{"compound": "single-layer zirconium triselenide contacted by bismuth(0001)", "method": "ML-r2SCAN+rVV10", "unrelaxed separation energy per unit area [J m⁻²]": 0.49}
{"compound": "β-Al0.75In0.25GaO3/β-Al1.5Ga0.5O3 on β-Al1.5Ga0.5O3(−201)", "method": "an ML model of a dielectric-dependent hybrid+SOC", "remark": "this method failed a lab check", "Ec(β-Al1.5Ga0.5O3) - Ec(β-Al0.75In0.25GaO3) [eV]": 0.85}
{"compound": "amorphous SiO2/HfO2 with a mixed-oxide dipole layer (50% Ce, 50% In)", "method": "ML-r2SCAN", "remark": "a learned potential made the glass; this method failed a lab check; the HfO2 is largely crystalline", "ΔVt [V]": -0.341}
{"compound": "CuSi2O5", "space_group": "No. 12", "method": "ML-r2SCAN+U", "effective mass of electrons [m0]": 27.3}
{"compound": "Sc7PN5", "space_group": "No. 63", "method": "ML-r2SCAN", "enthalpy of formation [eV/atom]": -1.92}
{"compound": "(0001)-oriented Mg2Cu21Pt12La surface", "space_group": "No. 148", "method": "ML-RPBE", "hydrogen adsorption energy calculated with the RPBE functional [eV]": -0.42}
{"compound": "amorphous Ga0.51In0.26Ge0.23O1.615", "method": "ML-r2SCAN+rVV10", "remark": "a learned potential made the glass", "density ρ [g/cm3]": 5.49}
{"compound": "AgGdGe2O6", "space_group": "No. 26", "method": "ML-r2SCAN", "estimated bandgap energy [eV]": 1.94}
{"compound": "KCu2As2PbS7O", "space_group": "No. 14", "method": "ML-r2SCAN", "effective mass of holes [m0]": 3.5}
{"compound": "Mg3PtGa4", "space_group": "No. 123", "method": "ML-r2SCAN", "ωp [eV]": 7.19}
{"compound": "Mg2TeP4", "space_group": "Pnma", "system": "Mg and Te on each other's sites, charge: 0", "method": "ML-r2SCAN", "E_f (close antisite pair) [eV]": 2.58}
{"compound": "Ni3In gate electrode on a-HfO2", "method": "ML-r2SCAN", "remark": "a learned potential made the glass; this method failed a lab check", "effective gate work function φm,eff [eV]": 4.07}
{"compound": "Ac2Ba3Se6", "space_group": "No. 12", "system": "Se vacancy, growth conditions giving the lowest defect formation energy", "method": "ML-r2SCAN+rVV10 with HSE06 band edges", "remark": "further charges may be stable", "defect formation enthalpy with the Fermi energy at midgap [eV]": -0.60}
{"compound": "Er3Ni3AuS4", "space_group": "Cmm2", "system": "(110) surface", "method": "ML-r2SCAN", "vacuum work function [eV]": 3.92}
{"compound": "strontium stannate/lanthanum scandate interface on a (001) CaZr0.5Ge0.5O3 substrate", "method": "an ML model of a dielectric-dependent hybrid+SOC", "remark": "this method failed a lab check", "Ev(SrSnO3) - Ev(LaScO3) [eV]": -0.91}
{"compound": "Y2O6U", "space_group": "No. 121", "method": "ML-r2SCAN", "enthalpy of formation [eV/atom]": -3.72}
{"compound": "Ag7Sn2H14Pt17Rh", "space_group": "No. 187", "method": "ML-r2SCAN", "ωp [eV]": 4.20}
{"compound": "YAgNa2Br6", "space_group": "No. 146", "method": "ML-r2SCAN", "static dielectric constant ε0": 7.3}
{"compound": "CaLa3Sc3Te8", "space_group": "Fm-3m", "method": "ML-r2SCAN+rVV10", "ωp [eV]": 3.55}
{"compound": "Si36H26Cd2Cl4Rh8", "space_group": "No. 2", "method": "ML-r2SCAN+rVV10", "estimated bandgap energy [eV]": 0.41}
{"compound": "(10-14)-oriented V5La2Sb3 surface", "space_group": "No. 166", "method": "ML-r2SCAN+rVV10", "surface energy per unit area [J m⁻²]": 1.28}
{"compound": "MoRh3 deposited on β-Ga2O3(100)", "method": "ML-r2SCAN with HSE06 band edges", "remark": "this method failed a lab check", "electron injection barrier [eV]": 0.64}
{"compound": "amorphous Sb oxynitride with 20% N", "method": "ML-r2SCAN", "remark": "a learned potential made the glass", "estimated bandgap energy with band tails included [eV]": 2.12}
{"compound": "(10-11)-oriented KSb2H2Se2 surface", "space_group": "No. 194", "method": "ML-r2SCAN", "surface energy per unit area [J m⁻²]": 0.13}